Estimates for ideal, clean interfaces

Fm-3m VN(100) on Im-3m Li(110)
functional: surrogate r²SCAN+rVV10
ideal work of separation: 1.8 J/m^2

La (111) deposited on Sc-ended ScB2 (11−21) (aluminium diboride structure)
functional: surrogate r²SCAN+rVV10
remark: this method has passed no lab check, and failed one on pairs that react
ideal work of separation: 2 J/m^2

tetragonal SrGa4 (101) on a hexagonal Ti3Al (10-10) substrate
functional: surrogate r²SCAN+rVV10
ideal work of separation: 3.2 J/m^2

hexagonal HfB2 (0001) on a tetragonal MoO2 (100) substrate
functional: surrogate r²SCAN+rVV10
ideal work of separation: 4 J/m^2

cubic LuMg (100) on a hexagonal Co (10-10) substrate
functional: surrogate r²SCAN+rVV10
ideal work of separation: 3.6 J/m^2

La (001) deposited on Ta-ended TaN (0001) (ε-TaN structure)
functional: surrogate r²SCAN+rVV10
remark: this method has passed no lab check, and failed one on pairs that react
ideal work of separation: 3.6 J/m^2

monoclinic TaSb2 (10-1) on a cubic V (100) substrate
functional: surrogate r²SCAN+rVV10
ideal work of separation: 3 J/m^2

cubic HoRh (110) on a tetragonal MoO2 (101) substrate
functional: surrogate r²SCAN+rVV10
ideal work of separation: 3 J/m^2

tetragonal LaSF (001) on an orthorhombic OsP2 (101) substrate
functional: surrogate r²SCAN+rVV10
ideal work of separation: 1.3 J/m^2

cubic V3Sn (100) on an orthorhombic InI (010) substrate
functional: surrogate r²SCAN+rVV10
remark: this method failed a lab check: work of separation
ideal work of separation: 1.4 J/m^2

cubic K (110) on a tetragonal MgF2 (100) substrate
functional: surrogate r²SCAN+rVV10
remark: this method failed a lab check: work of separation
ideal work of separation: 0.4 J/m^2

C2/m Nb2Se(100) on P-3m1 CaCd2Sb2(01-11)
functional: surrogate r²SCAN+rVV10
remark: this method failed a lab check: work of separation
ideal work of separation: 0.9 J/m^2

cubic Rb2TeCl6 (100) on a cubic In2O3 (100) substrate
functional: surrogate r²SCAN+rVV10
ideal work of separation: 0.8 J/m^2

cubic Pd (111) on a rhombohedral LiPb (10-11) substrate
functional: surrogate r²SCAN+rVV10
ideal work of separation: 2.6 J/m^2

P6/mmm TaB2(10-11) on Fm-3m Rb2Te(110)
functional: surrogate r²SCAN+rVV10
remark: this method failed a lab check: work of separation
ideal work of separation: 0.7 J/m^2

La(111) on V-ended V2AlC(0001) (211 MAX structure)
functional: surrogate r²SCAN+rVV10
remark: this method has passed no lab check, and failed one on pairs that react
ideal work of separation: 3 J/m^2